Estimates from a network trained on simulations for real and hypothetical materials (not calculations).

Compound  Method  Remark  Electron barrier [eV]
CrSi contact on Si(100), with interfacial Al  ML-r2SCAN with HSE06 band edges  this method failed a lab check  0.6
PdSn3 on AlN(0001)  ML-r2SCAN with HSE06 band edges  this method failed a lab check  2.4
Y5Sn3 contact on N-terminated diamond(100)  ML-r2SCAN with HSE06 band edges  this method failed a lab check  3.5
Nb3Sb contact on CdTe(110)  ML-r2SCAN with HSE06 band edges  this method failed a lab check  0.2
Sc3RuC4 contact on β-Ga2O3(100)  ML-r2SCAN with HSE06 band edges  this method failed a lab check  0.0
ZrSi contact on AlN(000-1)  ML-r2SCAN with HSE06 band edges  this method failed a lab check  2.2
YZn on AlGaN2(0001)  ML-r2SCAN with HSE06 band edges  this method failed a lab check  1.1
Ti4P3 on β-Ga2O3(-201)  ML-r2SCAN with HSE06 band edges  this method failed a lab check  -0.2
Ni3Sn4 on AlGaAs2(001)  ML-r2SCAN with HSE06 band edges  this method failed a lab check  1.0
HfB2 contact on H-terminated diamond(110)  ML-r2SCAN with HSE06 band edges  this method failed a lab check  4.9
TaPt3 contact on ZnO(10-10)  ML-r2SCAN with HSE06 band edges  this method failed a lab check  -0.1
MoNi4 contact on diamond(110)  ML-r2SCAN with HSE06 band edges  this method failed a lab check  4.4